crystal	space group	case	method	remark	result
Re6SbO12	R-3, no. 148	neutral O-site vacancy, O-rich	ML-r²SCAN	-	defect formation energy 3.71 eV
Y2MgSe4	C2/m, no. 12	-	ML-r2SCAN+rVV10	without LO-TO splitting	top optical phonon 269 cm⁻¹
AlYIrO5	Pnma, no. 62	-	ML-r²SCAN	-	bulk modulus 199 GPa
Bi16Mo15O48La (0 1 -1)	P-1, no. 2	-	ML-r2SCAN+U	-	surface energy 0.94 J/m²
Sr4CaCl10	Aea2	(111) surface, from the bulk band edges	ML-HSE	-	ionization potential 8.17 eV
CdSe/Zn0.3125Cd0.625Mg0.0625S0.6875Se0.3125 interface, (001) orientation, at the in-plane lattice constant of ZnTe	-	-	ML-HSE06 + spin-orbit coupling	this method failed a lab check	hole barrier from the first layer into the second 0.17 eV
BeCdGaCuSe4	P-1, no. 2	-	ML-r²SCAN	without LO-TO splitting	top optical phonon 478 cm⁻¹
Ag2SiTeS2	Cmc21, no. 36	-	an ML model of an optimally tuned hybrid with spin-orbit coupling	-	predicted band gap 2.20 eV
Fr6SeF4	Cmcm, no. 63	-	ML-HSE	-	predicted band gap 2.15 eV
Cr2Te2O7	P63mc, no. 186	-	ML-r²SCAN	-	shear modulus 41.3 GPa
Ta15N16 (2 2 -1)	Cm, no. 8	-	ML-r²SCAN	-	surface energy 2.47 J/m²
NaCuS2	C2/m	-	ML-r²SCAN	-	predicted band gap 0.18 eV
Sr3PdIrO6	C2/c	neutral O vacancy, O-rich	ML-PBE0	-	defect formation energy 3.42 eV
Dy3Zn11 (1 0 0)	P-4m2, no. 115	-	ML-RPBE	-	adsorption energy of CH3 by RPBE 0.45 eV
SiGe(110) contacted by Hf2Ga3	-	-	ML-r²SCAN	-	interface energy 0.81 J/m²
Ti6CO2	Pnnm	neutral O vacancy, O-rich	ML-r²SCAN	-	defect formation energy 6.17 eV